Estimates, from a fitted model

For each compound: ML-estimated lattice parameter [Å]; ML-estimated average atomic volume [Å³]; ML-estimated thermal conductivity [W/(m K)]
CeCoAsO [P4/nmm]: 3.970 16.83 3.79
La2Cd8Fe [P4/mmm]: 5.675 23.5 13.9
Na2CaSe2Br [R-3m]: 4.608 26.2 1.47
rhombohedral CsPrO<sub>2</sub> [No. 166]: 3.626 20.3 1.68
rhombohedral BaIr<sub>2</sub>V<sub>3</sub>O<sub>12</sub> [No. 167]: 8.05 13.74 2.56
tetragonal Sr<sub>2</sub>Sn<sub>2</sub>P<sub>2</sub>OF<sub>2</sub> [No. 139]: 4.284 20.5 1.39
ZnS0.9Eu0.1 [F-43m]: 8.14 20.0 3.18
tetragonal Rb<sub>2</sub>MnIn<sub>2</sub>S<sub>6</sub> [No. 140]: 7.98 27.8 1.19
Mg0.16Zn0.2Fe0.2Co0.2Cu0.2Ni0.04O [Fm-3m]: 4.732 10.58 3.99
tetragonal CaMgS<sub>2</sub>O<sub>8</sub> [No. 96]: 6.45 12.21 2.92
trigonal Zn<sub>0.846</sub>Hg<sub>0.094</sub>Ge<sub>0.85</sub>Bi<sub>1.99</sub>Te<sub>5</sub> [No. 164]: 4.486 30.5 0.65
tetragonal Si<sub>3</sub>Mo<sub>4.7</sub>Re<sub>0.3</sub> [No. 140]: 10.13 14.17 13.8
hexagonal TaAuSe<sub>2</sub> [No. 194]: 3.574 20.5 6.0
tetragonal ZrB<sub>2</sub>Pd<sub>2</sub> [No. 139]: 3.831 12.35 26.8
K2Li18Ge17 [P31m]: 11.44 19.62 1.43
cubic Cu<sub>5</sub>B<sub>2</sub>Pd<sub>0.5</sub>Pt<sub>4.5</sub> [No. 216]: 8.81 12.52 34.3
Zn2.52Mg0.48P2S8 [P-4n2]: 8.67 21.6 1.80
Al2HgTe4 [I-4]: 6.082 31.3 1.17
hexagonal LaPbS [No. 194]: 4.434 28.4 7.6
LiSiPt2 [Fm-3m]: 6.127 13.06 46.2
tetragonal Ba<sub>0.4</sub>Eu<sub>0.6</sub>Ge<sub>3</sub>Pt [No. 107]: 4.696 20.6 14.0
Sc0.4Hf0.6Al3 [Pm-3m]: 4.097 17.23 51
rhombohedral Ba<sub>3</sub>Tl(BO<sub>3</sub>)<sub>3</sub> [No. 148]: 10.31 14.29 1.74
cubic Tl<sub>7</sub>Ag<sub>36</sub>S<sub>22</sub> [No. 225]: 11.16 20.9 0.240